Machine-learning estimates, not calculations

According to ML-HSE06, the Se-on-O substitution with the W_Ga substitutional defect as its nearest neighbour in β-Ga2O3 has an equilibrium binding energy at mid-gap of -0.05 eV.

At the estimated HSE06 level, one K atom in an interstitial position with one Sn atom in place of a host Si atom as its nearest neighbour in quartz (SiO2) (P3221) shows a binding energy for Sn_Si(0) + K_i(+1) → Sn_Si–K_i(+1) of 0.22 eV.

According to ML-predicted HSE06, Ga occupying one C site and Ti occupying one Si site on neighbouring sites in 4H-SiC has a neutral complex dissociation energy of 0.62 eV.

At the surrogate HSE06 level, one Cl atom in place of a host N atom and Ge on the Al sublattice on neighbouring sites in wurtzite AlN (P63mc) shows a pair binding energy at total charge +1 of 2.28 eV.

According to ML-HSE06, a vacancy left by a missing N atom directly beside Li at an interstitial site in wurtzite GaN has a binding energy of the 0 complex of 1.29 eV.

At the surrogate HSE06 level, the Fe interstitial adjacent to one Pd atom in place of a host Si atom in diamond cubic Si (Fd-3m) shows a binding energy of the neutral pair of 0.98 eV.

According to ML-estimated HSE06, Zr occupying one Zn site in the first coordination shell of one Hf atom in place of a host Zn atom in zinc-blende ZnSe has a charge-conserving binding energy for Hf_Zn(+2) + Zr_Zn(+2) → Hf_Zn–Zr_Zn(+4) of -1.31 eV.

At the estimated HSE06 level, the first-neighbour pair formed by one H atom in an interstitial position and the Re-on-Al substitution in alpha-Al2O3 (R-3c) shows a stabilization energy of the pair in Re_Al(+2) + H_i(+1) → Re_Al–H_i(+3) of -0.71 eV.

According to ML-predicted HSE06, a complex of Zn on the Si site and Zn at a Si site in β-Si3N4 has a pair binding energy (Zn_Si(-1) + Zn_Si(-1) → Zn_Si–Zn_Si(-2)) of 0 eV.

According to ML-estimated HSE06, the nearest-neighbour pair of the Cu monovacancy and the Mn_Cu substitutional defect in Cu2O (Pn-3m) has a binding energy in the neutral charge state of 1.95 eV.

According to ML-estimated HSE06, a complex of substitutional Y on the Be sublattice and a vacant Be site in bromellite (BeO) has a binding energy (positive if they attract) (Y_Be(+1) + v_Be(-1) → Y_Be–v_Be(0)) of 1.77 eV.

According to ML-predicted HSE06, one Sr atom in place of a host Zr atom immediately neighbouring an interstitial Co atom in monoclinic ZrO2 (P21/c) has a binding energy associated with Sr_Zr(-2) + Co_i(-1) → Sr_Zr–Co_i(-3) of 0.11 eV.